# Learned estimates of DFT results for real and hypothetical materials

ZrMg/a-SiO₂ gate stack / ML-DFT-r2SCAN (remark: a learned potential made the glass) / unrelaxed work of separation: 1.4 J/m²
CoSc/a-ZrO₂ gate stack / ML-DFT-r2SCAN (remark: a learned potential made the glass) / unrelaxed work of separation: 4.0 J/m²